Rough figures, taken from calculations and perturbed at random

4H-SiC, P_Si-N_i complex | approximate HSE06 | +1/0 transition level relative to the CBM (downward): 1.74 eV